# Machine-learning estimates (not first-principles results)

According to ML-r2SCAN+rVV10, Cs2SnSe3 (space group P-1) has a shear modulus of 5.7 GPa.

According to ML-r2SCAN, Y6InGe2S14 (space group P3) has a shear modulus of 30.0 GPa.

At the ML-r2SCAN level, Ir2ZrZn (space group P4/mmm) shows a shear modulus of 82 GPa.

At the ML-r2SCAN+U level, MnNbO4 (space group I41md) shows a shear modulus of 85 GPa.

According to ML-r2SCAN, Li3GaP2 (space group P21/c) has a shear modulus of 37.0 GPa.

At the ML-r2SCAN+rVV10 level, YI3 (space group P21/m) shows a shear modulus of 8.3 GPa.

At the ML-r2SCAN+rVV10 level, Ba2AuSe (space group Cmcm) shows a shear modulus of 17.6 GPa.

According to ML-r2SCAN+rVV10, K4Mn3Sn3Po8 (space group P-1) has a shear modulus of 9.2 GPa.